Rough figures, taken from calculations and perturbed at random

β-Ga2O3 in C2/m, N on O's site next to Zn on Ga's site by approximate HSE06 hybrid DFT => E_CBM - E(1-/0) 2.15 eV
α-BeO, complex formed by a substitutional B impurity at the Be site and a substitutional B impurity at the Be site (B_Be–B_Be) by approximate HSE06 hybrid DFT => E_CBM - E(0/2+) 3.27 eV